Surrogate-model predictions

formula, space group, system, method, result
β-gallium oxide, -, O_Ga-Liᵢ complex, ML-hybrid DFT (HSE06), pairing energy for (O_Ga–Liᵢ) (q = +2) formed from O_Ga (q = +1) + Liᵢ (q = +1) (> 0 is attractive) 0.52 eV
zinc blende gallium arsenide, -, Mo_Ga-Si_Ga complex, ML-predicted hybrid DFT (HSE06), pairing energy for (Mo_Ga–Si_Ga) (q = +1) formed from Mo_Ga (q = 0) + Si_Ga (q = +1) (> 0 is attractive) 0.06 eV
zinc blende indium phosphide, "F4̄3m, No. 216", Ca_In-Se_P complex, ML-estimated hybrid DFT (HSE06), pairing energy for E_F at midgap (> 0 is attractive) 0.55 eV
cubic diamond (carbon), -, Be_C-Beᵢ complex, ML-estimated hybrid DFT (HSE06), pairing energy for (Be_C–Beᵢ) (q = +1) formed from Be_C (q = 0) + Beᵢ (q = +1) (> 0 is attractive) 3.06 eV
4H-SiC, P63mc, Se on C's site next to Te on Si's site, ML-estimated hybrid DFT (HSE06), pairing energy for (Se_C–Te_Si) (q = 0) formed from Se_C (q = 0) + Te_Si (q = 0) (> 0 is attractive) 0.89 eV
diamond cubic silicon, -, Lu_Si-Sb_Si complex, surrogate hybrid DFT (HSE06), pairing energy for (Lu_Si–Sb_Si) (q = 0) formed from Lu_Si (q = -1) + Sb_Si (q = +1) (> 0 is attractive) 0.58 eV
diamond-cubic Ge, Fd-3m, B on Ge's site next to interstitial F, ML-predicted hybrid DFT (HSE06), pairing energy for (B_Ge–Fᵢ) (q = 0) formed from B_Ge (q = -1) + Fᵢ (q = +1) (> 0 is attractive) 0.72 eV
α-gallium nitride, -, O_N-Liᵢ complex, ML-predicted hybrid DFT (HSE06), pairing energy for (O_N–Liᵢ) (q = +2) formed from O_N (q = +1) + Liᵢ (q = +1) (> 0 is attractive) -0.55 eV